At the ML-DFT-r2SCAN level, Pd2Ge/CdS (000-1) shows an interface energy per unit area of 1.00 J m⁻². At the ML-DFT-r2SCAN level, VPt2/SiGe (001) shows an interface energy per unit area of -0.18 J m⁻². At the ML-DFT-r2SCAN level, NbO on GaN(10-10) shows an interface energy per unit area of -0.94 J m⁻². At the ML-DFT-r2SCAN level, NiBi2/AlGaN2 (0001) shows an interface energy per unit area of 1.44 J m⁻². At the ML-DFT-r2SCAN level, ZrH on GaAs(110) shows an interface energy per unit area of -0.38 J m⁻². At the ML-DFT-r2SCAN level, ErSb/GaP (001) shows an interface energy per unit area of 0.45 J m⁻². At the ML-DFT-r2SCAN level, VB2/InAs (110) shows an interface energy per unit area of 1.75 J m⁻². At the ML-DFT-r2SCAN level, Ni3B/CdS (10-10) shows an interface energy per unit area of 1.33 J m⁻². At the ML-DFT-r2SCAN level, YB2/Si (110), with Ag segregation shows an interface energy per unit area of 0.93 J m⁻². According to ML-DFT-r2SCAN, Cr3Ge/c-BN (001) has an interface energy per unit area of 4.40 J m⁻². According to ML-DFT-r2SCAN, Zr2Si/diamond (111) has an interface energy per unit area of 3.09 J m⁻². At the ML-DFT-r2SCAN level, YIr/SiGe (001) shows an interface energy per unit area of -0.12 J m⁻².